# Neural-network predictions for known or invented materials (not calculations)

Calculations on a (100)-oriented surface of Sr₃Ir₂Zn₄ [C2/m] with an ML model of the study of adsorption in HSE06+D4 (starting from r2SCAN's structures) yield a HSE06+D4 adsorption energy of chlorine of -2.78 eV.

With ML-RPBE, we obtain for a (101̄0)-oriented surface of Pd₂Ba₆Sn [P3̄m1] an energy of hydrogen adsorption with the revised Perdew–Burke–Ernzerhof (RPBE) functional of -0.41 eV.